| crystal | space group | system | theory | remark | result |
|---|---|---|---|---|---|
| amorphous Si18Sb56Te26 | - | - | ML-r2SCAN | a learned potential made the glass | static relative permittivity 30.6 |
| TiRuO4 | Cc | - | ML-r2SCAN+U | - | estimated band gap Eg 0.27 eV |
| Ba₄AsSe₃ | I4/mmm | - | ML-r2SCAN+rVV10 | - | rigidity modulus 18.9 GPa |
| copper aluminum diselenide (101) [I4̄2d]/bismuth tetratitanate (100) [C2/c] | - | - | ML-r2SCAN+rVV10 with HSE06 band edges | - | hole barrier from CuAlSe₂ into Bi₂Ti₄O₁₁ 2.23 eV |
| TmY₂CaGe₂ | C2/m | - | ML-r2SCAN | - | formation energy -0.71 eV/atom |
| Pd₂Ge/gallium phosphide (110) metal-semiconductor junction | - | - | ML-r2SCAN with HSE06 band edges | this method failed a lab check | Ec − EF at the interface 1.33 eV |
| AgLaTe₂ | P2₁/c | antisite La on the Te sublattice, at the chemical potential limit most favorable to the defect | ML-r2SCAN with HSE06 band edges | further charges may be stable | formation energy with the Fermi level at midgap 3.75 eV |
| Pd3Cu2 | I4/mmm | - | ML-r2SCAN | - | estimated band gap Eg 0.00 eV |
| amorphous Ga₀.₇₇La₀.₂₃O₁.₁₄₇N₀.₂₃₅ | - | - | ML-r2SCAN+rVV10 | a learned potential made the glass | per-atom formation energy -2.17 eV/atom |
| AlN | P6₃mc | N-site vacancy | ML-PBE0 | further charges may be stable | (−/0) thermodynamic transition level above the valence band edge 5.11 eV |
| Mn₃Y₄O₉ | P1 | - | ML-r2SCAN | - | electron effective mass m* 0.56 m0 |
| Li8Mn3Sn4O15 | C2/m | - | ML-r2SCAN+U | - | K0 104 GPa |